Machine-learning estimates, not calculations

| Crystal | Method | Remark | Interfacial work of separation [J/m2] |
|---|---|---|---|
| orthorhombic CrB(021) on top of tetragonal MnPt(101) | ML-predicted r2SCAN+rVV10 | - | 4.8 |
| rhombohedral Sr3V2O8(0001) on top of rhombohedral MgPSe3(0001) | ML-predicted r2SCAN+rVV10 | - | 0.3 |
| Pmn21 AgCd2GaS4(100) on P3221 CaIr2P2(10-10) | ML-predicted r2SCAN+rVV10 | - | 1.3 |
| cubic Cu(111) on top of cubic PtIn2(110) | ML-predicted r2SCAN+rVV10 | - | 2.5 |
| Co(0001)–TaB(101) interface | ML-predicted r2SCAN+rVV10 | this method has passed no lab check, and failed one on pairs that react | 4 |
| cubic InTe(100) on top of cubic LaMg3(100) | ML-predicted r2SCAN+rVV10 | - | 1.6 |
| tetragonal MnPt(101) on top of tetragonal ZrAl3(001) | ML-predicted r2SCAN+rVV10 | - | 3.4 |
| Pm-3m YAg(110) on P42/mnm RuIn3(101) | ML-predicted r2SCAN+rVV10 | this method failed a lab check: work of separation | 2.3 |
| cubic Ni3Si(100) on top of cubic ZrB12(100) | ML-predicted r2SCAN+rVV10 | - | 5.1 |
| Al(001)–LaInO3(001) interface | ML-predicted r2SCAN+rVV10 | this method failed a lab check: a work of adhesion's change between two substrates | 2.1 |
| cubic YAg(100) on top of tetragonal Hf2Si(101) | ML-predicted r2SCAN+rVV10 | - | 2.8 |
| Pm-3m YAg(110) on Pmc21 AlGaN2(100) [wurtzite (11-20)] | ML-predicted r2SCAN+rVV10 | this method failed a lab check: work of separation | 2.1 |
| tetragonal CaCrO4(101) on top of orthorhombic P2O5(100) | ML-predicted r2SCAN+rVV10 | - | 0.3 |
| cubic V3Sn(100) on top of trigonal La2O2S(0001) | ML-predicted r2SCAN+rVV10 | this method failed a lab check: work of separation | 1.6 |
| cubic CoSi2(111) on top of tetragonal InGaSb2(001) [zincblende (100)] | ML-predicted r2SCAN+rVV10 | this method failed a lab check: work of separation | 1.2 |
| Co(0001)–Mo-terminated Mo2B(001) interface | ML-predicted r2SCAN+rVV10 | this method has passed no lab check, and failed one on pairs that react | 5 |